Q: What does ML-r2SCAN give for LaMg6Zr (space group P-6m2)?
A: The plasmonic quality −ε1/ε2 at 633 nm is 0.30.